monolayer h-BN/NbC(100) interface by ML-r2SCAN+rVV10 with HSE06 band edges (remark: this method failed a lab check) -> n-type Schottky barrier 2.13 eV
monolayer antimonene on VTe2 by ML-r2SCAN+rVV10 with HSE06 band edges (remark: this method failed a lab check) -> n-type Schottky barrier 1.23 eV
monolayer Bi2Se3/NiAl(110) interface by ML-r2SCAN+rVV10 with HSE06 band edges (remark: this method failed a lab check) -> n-type Schottky barrier -0.71 eV
monolayer PtS2/1T-TaS2 interface by ML-r2SCAN+rVV10 with HSE06 band edges (remark: this method failed a lab check) -> n-type Schottky barrier 0.96 eV
monolayer ZrS2/IrO2(110) interface by ML-r2SCAN+rVV10 with HSE06 band edges (remark: this method failed a lab check) -> n-type Schottky barrier 0.86 eV
monolayer arsenene/Au(110) interface by ML-r2SCAN+rVV10 with HSE06 band edges (remark: this method failed a lab check) -> n-type Schottky barrier 0.65 eV
monolayer h-BN/As(01-12) interface by ML-r2SCAN+rVV10 with HSE06 band edges (remark: this method failed a lab check) -> n-type Schottky barrier 3.27 eV
monolayer WSi2N4/TiS2 interface by ML-r2SCAN+rVV10 with HSE06 band edges (remark: this method failed a lab check) -> n-type Schottky barrier 2.38 eV
monolayer PtSe2 on Al(100) by ML-r2SCAN+rVV10 with HSE06 band edges (remark: this method failed a lab check) -> n-type Schottky barrier 0.94 eV
monolayer PtTe2 on In(001) by ML-r2SCAN+rVV10 with HSE06 band edges (remark: this method failed a lab check) -> n-type Schottky barrier 0.67 eV
monolayer InSe/NiSi2(110) interface by ML-r2SCAN+rVV10 with HSE06 band edges (remark: this method failed a lab check) -> n-type Schottky barrier 0.52 eV
monolayer GaS/Al(100) interface by ML-r2SCAN+rVV10 with HSE06 band edges (remark: this method failed a lab check) -> n-type Schottky barrier 0.84 eV
monolayer GaTe/Ag(111) interface by ML-r2SCAN+rVV10 with HSE06 band edges (remark: this method failed a lab check) -> n-type Schottky barrier 0.42 eV
monolayer BiOBr/Tl(10-10) interface by ML-r2SCAN+rVV10 with HSE06 band edges (remark: this method failed a lab check) -> n-type Schottky barrier -0.48 eV
monolayer MoSSe (Se side down)/HfTe2 interface by ML-r2SCAN+rVV10 with HSE06 band edges (remark: this method failed a lab check) -> n-type Schottky barrier 1.21 eV
monolayer PdS2/RhTe2 interface by ML-r2SCAN+rVV10 with HSE06 band edges (remark: this method failed a lab check) -> n-type Schottky barrier 0.96 eV
monolayer MoTe2/VS2 interface by ML-r2SCAN+rVV10 with HSE06 band edges (remark: this method failed a lab check) -> n-type Schottky barrier 1.30 eV
monolayer phosphorene/As(01-12) interface by ML-r2SCAN+rVV10 with HSE06 band edges (remark: this method failed a lab check) -> n-type Schottky barrier 0.61 eV
monolayer GeSe/In(101) interface by ML-r2SCAN+rVV10 with HSE06 band edges (remark: this method failed a lab check) -> n-type Schottky barrier 0.72 eV
monolayer PtTe2/Ru(11-20) interface by ML-r2SCAN+rVV10 with HSE06 band edges (remark: this method failed a lab check) -> n-type Schottky barrier 1.21 eV
monolayer GaSe/ZrN(100) interface by ML-r2SCAN+rVV10 with HSE06 band edges (remark: this method failed a lab check) -> n-type Schottky barrier 0.47 eV
monolayer ZrSe2 on PdTe2 by ML-r2SCAN+rVV10 with HSE06 band edges (remark: this method failed a lab check) -> n-type Schottky barrier 0.26 eV
monolayer ZrS3/IrO2(110) interface by ML-r2SCAN+rVV10 with HSE06 band edges (remark: this method failed a lab check) -> n-type Schottky barrier 0.75 eV
monolayer PtTe2/As(01-12) interface by ML-r2SCAN+rVV10 with HSE06 band edges (remark: this method failed a lab check) -> n-type Schottky barrier 0.56 eV